{"formula": "Ba3Na4Co3Ag2F18", "sg": "P21/c", "xc": "ML-r2SCAN+U", "hole effective mass [m₀]": 21}
{"formula": "BaGe3Te4", "sg": "Pm", "xc": "ML-r2SCAN", "hole effective mass [m₀]": 0.4}
{"formula": "Cr3Sr4O9", "sg": "C2", "xc": "ML-r2SCAN+U", "hole effective mass [m₀]": 16}
{"formula": "ZrSCNF", "sg": "Pnma", "xc": "ML-r2SCAN+rVV10", "hole effective mass [m₀]": 1.1}
{"formula": "MgGe4V2O12", "sg": "P1", "xc": "ML-r2SCAN+U", "hole effective mass [m₀]": 21}
{"formula": "Hg2Si2O8·H2O", "sg": "C2/c", "xc": "ML-r2SCAN+rVV10", "hole effective mass [m₀]": 4}
{"formula": "C10H15N5O2", "sg": "P-1", "xc": "ML-r2SCAN+rVV10", "hole effective mass [m₀]": 9}
{"formula": "PaBaKO4", "sg": "I4mm", "xc": "ML-r2SCAN", "hole effective mass [m₀]": 1.9}
{"formula": "FeTl2Te2", "sg": "Ibam", "xc": "ML-r2SCAN+rVV10", "hole effective mass [m₀]": 1.4}
{"formula": "C2H8Cl6CuAsZr", "sg": "P21/c", "xc": "ML-r2SCAN+rVV10", "hole effective mass [m₀]": 15}
{"formula": "Si44H32", "sg": "I-43m", "xc": "ML-r2SCAN+rVV10", "hole effective mass [m₀]": 1.0}
{"formula": "W5Mg4CuRa10O30", "sg": "C2/m", "xc": "ML-r2SCAN", "hole effective mass [m₀]": 13}
{"formula": "Pb14H14N4O6", "sg": "P-1", "xc": "ML-r2SCAN+rVV10", "hole effective mass [m₀]": 1.5}
{"formula": "AgSbSe", "sg": "Pnma", "xc": "ML-HSE06 with spin-orbit coupling where it matters, averaged at 300 K, over all directions", "avg. m_h* at the HSE06 level [m₀]": 0.28}
{"formula": "Ru8NiSr7F48", "sg": "P1", "xc": "ML-r2SCAN", "hole effective mass [m₀]": 46}
{"formula": "C6H16SrO8", "sg": "P21/c", "xc": "ML-r2SCAN+rVV10", "hole effective mass [m₀]": 13}
{"formula": "Na3BiCl6", "sg": "P42/nmc", "xc": "ML-r2SCAN+rVV10", "hole effective mass [m₀]": 3}
{"formula": "GaB2H6Cl3", "sg": "C2/m", "xc": "ML-r2SCAN+rVV10", "hole effective mass [m₀]": 3.0}
{"formula": "Rb2K3AuP2", "sg": "P63/mmc", "xc": "ML-r2SCAN+rVV10", "hole effective mass [m₀]": 2.7}
{"formula": "MoLu2SmO8", "sg": "P42/mnm", "xc": "ML-r2SCAN+rVV10, without spin-orbit coupling, averaged at 300 K, over all directions", "average hole effective mass [m₀]": 3.1}
{"formula": "Mn3Na2F8", "sg": "R-3m", "xc": "ML-r2SCAN+U", "hole effective mass [m₀]": 11}
{"formula": "ScMnMgO4", "sg": "R3m", "xc": "ML-r2SCAN+U", "hole effective mass [m₀]": 4}
{"formula": "NaAsS2", "sg": "R-3m", "xc": "ML-r2SCAN", "hole effective mass [m₀]": 1.1}
{"formula": "Sc3BiS6", "sg": "R3", "xc": "ML-r2SCAN", "hole effective mass [m₀]": 0.9}